Machine-learning estimates, not calculations

{"compound": "polar orthorhombic HfO₂", "space_group": "Pca2₁", "system": "vacancy-B pair (V(Hf)–B(Hf))", "method": "surrogate HSE06 hybrid DFT", "remark": "shallow levels aren't counted", "(-2/-3) level relative to the valence band maximum [eV]": 1.91}